{"compound": "In2La10Mn2I17", "space_group": "C2/m, No. 12", "method": "ML-r2SCAN+rVV10", "electron effective mass [electron masses]": 2.58}